Estimated by a model fitted to DFT

formula; method; remark; ideal work of separation (W_sep) [J m⁻²]
cubic lanthanum monosulfide (100) on tetragonal dizirconium silicide (001); ML-predicted r2SCAN+rVV10; -; 1.77
orthorhombic cobalt monoboride (001) on trigonal Ti6O (0001); ML-predicted r2SCAN+rVV10; -; 6.4
cubic SiC2N4 (100) on orthorhombic thallium iodide (001); ML-predicted r2SCAN+rVV10; -; 0.3
tetragonal pentaniobium trisilicide (101) on tetragonal titanium trialuminide (112); ML-predicted r2SCAN+rVV10; -; 3.44
triclinic Bi4O7 (010) on rhombohedral cadmium chloride (0001); ML-predicted r2SCAN+rVV10; -; 0.23
cubic rubidium oxide (111) on hexagonal molybdenum disulfide (0001); ML-predicted r2SCAN+rVV10; -; 0.43
orthorhombic Pd7Se4 (010) on monoclinic hafnium oxide (10-1); ML-predicted r2SCAN+rVV10; this method failed a lab check: work of separation; 1.18
P6/mmm TaB2(10-12) on Pnma Ni2Ge(001); ML-predicted r2SCAN+rVV10; -; 4.32